Estimates for ideal, clean interfaces

We ran surrogate r2SCAN+rVV10 on Rh(111) with a HfB12(100) overlayer and found that its work of separation per unit area is 5.13 J/m².
When monoclinic MoO2(10-1) with a ScNi2(111) overlayer is calculated with surrogate r2SCAN+rVV10, the work of separation per unit area is 3.35 J/m².